Calculated results with some random noise added

{"formula": "4H-SiC", "case": "P on the Si site beside Ga replacing a Si atom", "xc": "approximate HSE06", "binding energy evaluated at the valence band's top [eV]": -0.1}
{"formula": "α-quartz SiO2", "case": "C substituting for O beside a C atom occupying an O site", "xc": "approximate HSE06", "remark": "C_O–C_O(-4) may not be converged", "pair binding energy (C_O(-2) + C_O(-2) → C_O–C_O(-4)) [eV]": -2.14}
{"formula": "beta-Si3N4", "sg": "P63/m", "case": "Ge on Si's site next to Ti on Si's site", "xc": "approximate HSE06", "binding energy (positive if they attract) (Ge_Si(0) + Ti_Si(0) → Ge_Si–Ti_Si(0)) [eV]": -0.12}
{"formula": "α-Al2O3", "case": "first-neighbour pair formed by the Ga-on-Al substitution and Hf on the Al sublattice", "xc": "approximate HSE06", "binding energy associated with Ga_Al(0) + Hf_Al(+1) → Ga_Al–Hf_Al(+1) [eV]": 0.27}
{"formula": "crystalline InGaZnO4, with Ga and Zn ordered in rows", "case": "W_In-V_In complex", "xc": "approximate HSE06", "remark": "W_In(+3) may not be converged", "binding energy for W_In(+3) + v_In(-3) → W_In–v_In(0) [eV]": 3.49}
{"formula": "bulk 2H-MoS2", "case": "O on the S sublattice and the H_i defect side by side", "xc": "approximate HSE06", "ε(+1/0) measured down from the conduction band edge [eV]": 0.16}
{"formula": "monoclinic HfO2", "case": "nearest-neighbor pair of In substituting for Hf and Ba in place of one Hf atom", "xc": "approximate HSE06", "remark": "the host may rearrange around Ba_Hf–In_Hf(0); the host may rearrange around Ba_Hf(0)", "neutral-state association energy [eV]": 1.3}
{"formula": "TaC", "case": "Ta-site Nb with an adjacent Ta vacancy, rock-salt", "xc": "approximate r2SCAN", "migration barrier (in all three dimensions) [eV]": 5.36}